Sc2WC3 in Pbam, W–Sc antisite pair, charge: 0 by ML-r2SCAN meta-GGA → defect formation energy E_form of a closely spaced antisite pair 2.1 eV
BaNbReO7 in Ima2 by ML-DD-RSH-CAM → estimated band gap Eg 5.1 eV